Estimates for ideal, clean interfaces

Pm-3n Nb3Sn(100) on C2/c Y2MoO6(010) | surrogate r2SCAN+rVV10 (remark: this method failed a lab check: work of separation) | ideal work of separation: 2.77 J/m²
WSe2(0001)/Bi2O3(010) junction | surrogate r2SCAN+rVV10 | ideal work of separation: 0.24 J/m²
PtS(101)/Li2CeP2(0001) junction | surrogate r2SCAN+rVV10 | ideal work of separation: 1 J/m²
BaSnO3(100)/Cu2CdSiTe4(001) junction | surrogate r2SCAN+rVV10 | ideal work of separation: 0.97 J/m²